Estimated by a model fitted to DFT

Q: What does ML-estimated r2SCAN+rVV10 give for P-6m2 WN(0001) on P-1 HfZrO4(101) [baddeleyite (-101)] (remark: this method failed a lab check: work of separation)?
A: The work of separation is 2.33 J/m².

Q: What does ML-estimated r2SCAN+rVV10 give for a film of Ru₅Si₃(010) on fcc Co(111)?
A: The work of separation is 3.98 J/m².

Task: estimate the ML-estimated r2SCAN+rVV10 result for a film of fcc Co(110) on BeO(11-20) (remark: this method failed a lab check: work of separation).
Answer: work of separation 0.88 J/m²

Q: What does ML-estimated r2SCAN+rVV10 give for La(111) on TiO2(101) (anatase structure) (remark: this method failed a lab check: a work of adhesion's change between two substrates)?
A: The work of separation is 2 J/m².

Q: What does ML-estimated r2SCAN+rVV10 give for a film of InF₃(01-12) on MgMoN₂(0001)?
A: The work of separation is 2.81 J/m².

Q: What does ML-estimated r2SCAN+rVV10 give for a film of MgB₂(10-11) on Nb₃Au(110)?
A: The work of separation is 4.15 J/m².

Task: estimate the ML-estimated r2SCAN+rVV10 result for a film of Ti₂O₃(11-20) on NbP(001).
Answer: work of separation 2.98 J/m²

Q: What does ML-estimated r2SCAN+rVV10 give for a film of Pt(100) on BeO(0001)B (remark: this method failed a lab check: work of separation)?
A: The work of separation is 1.19 J/m².

Q: What does ML-estimated r2SCAN+rVV10 give for a film of SrCO₃(001) on trigonal GeO₂(10-10)?
A: The work of separation is 1.05 J/m².

Q: What does ML-estimated r2SCAN+rVV10 give for a film of Sc₂C(0001) on LiGa(111)?
A: The work of separation is 1.61 J/m².

Task: estimate the ML-estimated r2SCAN+rVV10 result for a film of Pd₃Te₂(110) on Re(10-10).
Answer: work of separation 3.28 J/m²

Q: What does ML-estimated r2SCAN+rVV10 give for the Ba(110)–ZrO₂(101) (tetragonal zirconia structure) interface (remark: this method failed a lab check: a work of adhesion's change between two substrates)?
A: The work of separation is 0.96 J/m².

Task: estimate the ML-estimated r2SCAN+rVV10 result for Ir(001) on TiO2(001) (anatase structure) (remark: this method failed a lab check: a work of adhesion's change between two substrates).
Answer: work of separation 1.77 J/m²

Q: What does ML-estimated r2SCAN+rVV10 give for Fm-3m TiN(100) on I4/mmm HfH2(112)?
A: The work of separation is 2.14 J/m².

Q: What does ML-estimated r2SCAN+rVV10 give for a film of MgF₂(101) on SnSe(100) [Pnma]?
A: The work of separation is 0.28 J/m².

Q: What does ML-estimated r2SCAN+rVV10 give for a film of TaRu(110) on Zr₃Al₃C₅(0001)?
A: The work of separation is 3.46 J/m².

Task: estimate the ML-estimated r2SCAN+rVV10 result for a film of SrMg(110) on Hf(10-10).
Answer: work of separation 1.88 J/m²

Q: What does ML-estimated r2SCAN+rVV10 give for a film of δ-NbN(100) on Fe(100)?
A: The work of separation is 2.79 J/m².

Q: What does ML-estimated r2SCAN+rVV10 give for a film of NaBiO₃(0001) on LiNbO₂(0001)?
A: The work of separation is 1.79 J/m².

Q: What does ML-estimated r2SCAN+rVV10 give for a film of MoC(10-11) on TmTl(110)?
A: The work of separation is 2.96 J/m².

Q: What does ML-estimated r2SCAN+rVV10 give for the Sr(111)–Ti-terminated Ti₂SnC(0001) (211 MAX structure) interface (remark: this method has passed no lab check, and failed one on pairs that react)?
A: The work of separation is 1.76 J/m².

Task: estimate the ML-estimated r2SCAN+rVV10 result for a film of hexagonal NbN(10-12) on KH(110) (remark: this method failed a lab check: work of separation).
Answer: work of separation 1.78 J/m²

Task: estimate the ML-estimated r2SCAN+rVV10 result for a film of Li(100) on BaS₃(001) (remark: this method failed a lab check: work of separation).
Answer: work of separation 3.12 J/m²

Task: estimate the ML-estimated r2SCAN+rVV10 result for a film of ScS(100) on AuI(001) (remark: this method failed a lab check: work of separation).
Answer: work of separation 0.44 J/m²